Estimates, from a fitted model

For each compound: ML-estimated energy gap [eV]; ML-estimated highest optical phonon frequency [THz]; ML-estimated optical dielectric constant; ML-estimated volume per atom [Å³]
CuSb(AsS3)2 1.35 12.0 9.3 22.1
H₂O₂Pb 3.84 109 3.84 12.74
As₁₀GdGe₆Li₃ 0.85 11.3 12.4 22.5
cubic CaO₆SrWZn (space group Fm3̄m) 3.58 26.0 4.25 12.13
K0.1Rb0.9S 2.43 12.9 3.01 35.2
AlLuTe₄Tl₂ 1.09 8.56 9.4 31.7
Ba₀.₉₅Eu₀.₀₅S 2.89 5.81 4.37 32.4
Al₅Cd₄CsSe₁₂ 2.73 12.2 5.2 26.9
Ba₂As₀.₃Sb₁.₇S₅ 1.85 11.5 6.4 27.8
Rb0.1Tl0.9SbP2Se6 1.76 13.7 8.5 27.0
InO₉TbTm₄ 4.48 19.7 3.68 14.14
In₀.₃Ga₀.₇Sb 0.49 6.56 14.8 30.1
Ag₃SI₀.₇₄Br₀.₂₆ 1.02 8.61 6.4 23.1
YVS2O8 2.78 36.7 3.23 12.51
YbAsS4 1.91 13.3 5.9 23.3
monoclinic CdSe₃Zn₂ (space group Cc) 2.22 6.69 6.1 24.3
La₀.₉₄Y₀.₀₆BiFe₂O₆ 2.07 20.0 6.2 12.39
Sn2SbS1.88Se0.12I3 1.60 8.47 8.6 32.9
GeS₀.₃Se₀.₇ 1.30 8.48 12.9 22.1
HfO₇P₂ 7.00 38.8 2.63 14.17
Co₀.₄Pd₀.₆TiO₃ 1.73 21.4 6.0 10.73
CoTa₁.₄Nb₀.₆O₅.₈₅N₀.₁ 2.64 27.1 5.1 11.38
Sr0.9Be0.1I2 5.24 6.79 3.68 41.1
I₃KNi 1.54 6.53 4.27 34.1